Estimates, from a fitted model

# ML-estimated elastic stiffness c_12 [gigapascals]; ML-estimated bulk modulus B [GPa]
DyAl3MoC4 | 114, 175
Au0.6Cd0.4 | 101, 111
Rb4PtI8 | 8.3, 11.2
Sr3Al2Ge3O12 | 82, 141
cubic CsRbBr2 [Fm-3m] | 6.0, 13.9
Zn0.74Al0.26O | 117, 142
Ho2Mn3Si3O12 | 93, 134
Fe0.29Mn0.71 | 71, 121